Calculated results with some random noise added

{"compound": "SiC", "system": "substitutional O on the C sublattice diffusing with a C vacancy in charge state 0, 4H", "method": "approximate HSE06", "migration barrier (within the (0 0 1) plane) [eV]": 3.17}
{"compound": "wurtzite AlN", "system": "O on N's site next to Sc on Al's site", "method": "approximate HSE06", "energy lowering upon pairing, O_N(+1) + Sc_Al(0) → O_N–Sc_Al(+1) [eV]": 0.8}
{"compound": "wurtzite GaN", "space_group": "P63mc", "system": "Sc_Ga-N_i pair", "method": "approximate HSE06", "pair binding energy at total charge +1 [eV]": -0.08}
{"compound": "α-Al2O3", "system": "nearest-neighbour pair of a single Si atom replacing Al and one La atom in place of a host Al atom", "method": "approximate HSE06", "binding energy of the pair in charge state +2 [eV]": -0.34}
{"compound": "fluorite CaF2", "system": "Y_Ca-V_F complex", "method": "approximate HSE06", "depth of the +2/+1 level below the CBM [eV]": 2.66}
{"compound": "zinc-blende GaAs", "space_group": "F-43m", "system": "nearest-neighbor pair of an extra, interstitial H atom and S at an As site", "method": "approximate HSE06", "binding energy (positive if they attract) (Fermi level at mid-gap) [eV]": 0.15}
{"compound": "monoclinic HfO2", "space_group": "P21/c", "system": "tungsten replacing a hafnium atom beside carbon replacing an oxygen atom", "method": "approximate HSE06", "remark": "the host may rearrange around C_O–W_Hf(+8); C_O–W_Hf(+8) may not be converged; C_O–W_Hf can rearrange into a lower defect; the host may rearrange around C_O(+6); C_O(+6) may not be converged", "complex binding energy, C_O(+6) + W_Hf(+2) → C_O–W_Hf(+8) [eV]": -2.61}
{"compound": "cubic Sc2O3", "system": "Sc vacancy paired with a H atom at an interstitial site", "method": "approximate HSE06", "remark": "the host may rearrange around v_Sc–H_i(+2); the host may rearrange around v_Sc(+2); a lower state of v_Sc(+2) may be missing", "binding energy at E_F = the host's own trapped hole's level [eV]": 0.51}
{"compound": "alpha-quartz SiO2", "space_group": "P3221", "system": "complex of C substituting for O and C on the O sublattice at nearest-neighbour separation", "method": "approximate HSE06", "reaction energy gain for C_O(-1) + C_O(0) → C_O–C_O(-1) [eV]": 4.45}
{"compound": "bixbyite Y2O3", "system": "single Zr atom replacing Y adjacent to Zr occupying one Y site", "method": "approximate HSE06", "association energy for Zr_Y(0) + Zr_Y(0) → Zr_Y–Zr_Y(0) [eV]": 0.44}
{"compound": "hafnon, HfSiO4", "system": "N on O's site next to P on Si's site", "method": "approximate HSE06", "remark": "N_O–P_Si(+6) may not be converged; the host may rearrange around N_O–P_Si(+6); N_O(+5) may not be converged; the host may rearrange around N_O(+5)", "pair binding energy (N_O(+5) + P_Si(+1) → N_O–P_Si(+6)) [eV]": -1.56}
{"compound": "crystalline InGaZnO4, with Ga and Zn ordered in rows", "system": "Mg atom occupying a Zn site next to a Si_Ga substitution", "method": "approximate HSE06", "neutral binding energy [eV]": -0.47}